Values estimated by a neural network for materials that may not exist (not calculations):

ML-r²SCAN+rVV10 and r²SCAN predicts that Hg3AsO4Br (P63mc) has a largest shear component of the piezoelectric strain tensor of 10.9 pC/N. ML-r²SCAN gives Sr3Ca2MgS3O3 (R32) a largest shear component of the piezoelectric strain tensor of 4.9 pC/N. ML-r²SCAN+U and HSE06 predicts that Ba1 Mn1 O6 Te1 (P312) has a largest shear component of the piezoelectric strain tensor of 7.7 pC/N. ML-r²SCAN gives Ag2 Cd1 Se4 Si1 (I-42m) a largest shear component of the piezoelectric strain tensor of 16.4 pC/N.